formula	space group	system	functional	remark	ε(+/0) − Ev [eV]
triclinic Zn2P2O7	P-1, triclinic	oxygen-site chlorine	ML-r2SCAN with HSE06 band edges	further charges may be stable	4.8